compound	space group	theory	cohesive energy Ec including the spin-orbit interaction [eV/atom]
AgRuS3	Pnma	ML-r2SCAN+rVV10	4.07
C8H12PtGaIN4S2	C2/m	ML-r2SCAN+rVV10	4.42